Surrogate-model predictions

Compound	Symmetry	System	Functional	Remark	Result
monoclinic HfO2	P21/c	Nb on Hf's site next to W on Hf's site	ML-estimated HSE06	-	binding energy (isolated defects minus complex) for (Nb_{Hf}–W_{Hf}) (q = 0) formed from Nb_{Hf} (q = 0) + W_{Hf} (q = 0) 0.05 eV
beta-gallium oxide	C2/m, #12	Ta substituting for Ga complexed with P substituting for O	ML-predicted HSE06	-	binding energy (isolated defects minus complex) for (P_{O}–Ta_{Ga}) (q = +5) formed from P_{O} (q = +3) + Ta_{Ga} (q = +2) -1.6 eV
α-quartz germanium dioxide	P3121, #152	vanadium diffusing interstitially, 1+ charge state	ML-r2SCAN	-	migration barrier 0.63 eV
C	Fd-3m	interstitial C next to interstitial Cu	ML-predicted HSE06	-	binding energy (isolated defects minus complex) for (C_{i}–Cu_{i}) (q = 0) formed from C_{i} (q = 0) + Cu_{i} (q = 0) 3.78 eV
tetragonal strontium titanate	I4/mcm, #140	C interstitial complexed with a Ti-on-Sr antisite	ML-HSE06	-	binding energy (isolated defects minus complex) for (Ti_{Sr}–C_{i}) (q = +1) formed from Ti_{Sr} (q = +1) + C_{i} (q = 0) 1.45 eV
ordered zinc-blende In0.5Ga0.5As	P-4m2, #115	Hf diffusing interstitially, 2+ charge state	estimated r2SCAN	-	migration barrier 1.29 eV
Si (silicon)	-	H interstitial complexed with the Co interstitial	ML-HSE06	shallow levels aren't counted	trap level E_t − E_v (2+/0) 0.06 eV
A-lanthanum oxide	-	Li interstitial complexed with Al substituting for La	estimated HSE06	-	binding energy (isolated defects minus complex) for (Al_{La}–Li_{i}) (q = +1) formed from Al_{La} (q = 0) + Li_{i} (q = +1) 0.52 eV